| Compound | Symmetry | System | Functional | Remark | Result |
|---|---|---|---|---|---|
| Pt₉Ag₆Cr₂Mg₃ | No. 62 | - | ML-r²SCAN | - | plasma frequency 3.12 eV |
| amorphous Si₂₀.₄Y₉.₈Sr₉O₅₃.₅N₇.₃ | - | - | ML-r²SCAN | a learned potential made the glass | form. energy -3.03 eV per atom |
| W5P4 | I4/m | - | ML-r²SCAN | - | G 128 GPa |
| Sn₂Ti₃Mg₂Li₃Se₈ | No. 12 | - | ML-r²SCAN | without LO-TO splitting | ω_max(Γ) 338 cm^-1 |
| WSrLi₂N₃ | No. 146 | - | ML-HSE | - | predicted band gap 2.11 eV |
| Tb/AlN(101̄0) metal-semiconductor junction | - | - | ML-r²SCAN with HSE06 band edges | this method failed a lab check; 4f levels left out | n-type Schottky barrier 2.28 eV |
| Pm-3m ThRh3(100) on I-42d MgGeAs2(110) | - | - | ML-r²SCAN+rVV10 | this method failed a lab check | work of separation 3.45 J/m^2 |
| K₂Ag₂Te₃Au | No. 160 | - | ML-r²SCAN | - | room-temperature resistivity 60 μΩ·cm |
| amorphous Zn51Si36W13 oxide | - | - | ML-r²SCAN+rVV10 | a learned potential made the glass | mass density ρm 4.49 g/cm^3 |
| MgBiO(CO3)F | Pcca | - | ML-HSE | - | ε_inf 3.49 |
| In₂Al₃CuNb₂ | No. 69 | (010) surface plane | ML-r²SCAN | - | surface energy per unit area 1.46 J/m^2 |
| crystalline Ta3Lu on amorphous SiO2 | - | - | ML-r²SCAN | a learned potential made the glass; this method failed a lab check | effective work function of the metal on the dielectric 3.66 eV |
| MgCa₂O₃ | No. 164 | interstitial hydrogen atom | an ML model of the study of a defect (r²SCAN+rVV10, against HSE06's band edges, with one trapped carrier's self-interaction removed) | further charges may be stable | defect formation energy E_f (EF at midgap, most favorable chemical potentials) 1.54 eV |
| P63/mmc WSe2(0001) on Pnma Ni2Ge(100), fit 3 | - | - | ML-r²SCAN+rVV10 | this method failed a lab check | work of separation 1.00 J/m^2 |
| C11H13BrO3S | P-1 | - | ML-r²SCAN+rVV10 | - | predicted band gap 3.88 eV |
| Re(0001) on a Ti₂N(111) substrate | - | - | ML-r²SCAN+rVV10 | this method failed a lab check | work of separation 3.87 J/m^2 |
| Zn₂CdRh₃Si₁₂ | No. 123 | - | ML-GGA-PBEsol | - | bulk elastic modulus 127 GPa |
| PtAgBa₃ | No. 11 | - | ML-r²SCAN | - | bulk elastic modulus 19.4 GPa |
| amorphous gallium-arsenic-selenium-sulfur (5 at.% Ga, 34 at.% As, 19 at.% Se and 42 at.% S) | - | - | ML-r²SCAN+D3 | a learned potential made the glass | form. energy -0.10 eV per atom |
| amorphous As49Ge12Te39 | - | - | ML-r²SCAN+D3 | a learned potential made the glass | form. energy 0.11 eV per atom |
| amorphous Si60Al23Co17 oxide | - | - | ML-r²SCAN | a learned potential made the glass | static dielectric constant 5.25 |
| HfSbRhZn | No. 99 | - | ML-r²SCAN | - | bulk elastic modulus 118 GPa |
| In₂₄Sc₇SbS₄₈ | No. 146 | - | ML-HSE | - | predicted band gap 1.46 eV |
| GaYCa₂Te₅ | No. 36 | calcium–yttrium anti-site defect pair, charge: 0 | ML-r²SCAN+rVV10 | - | formation energy of a pair of neighbouring anti-site defects 0.42 eV |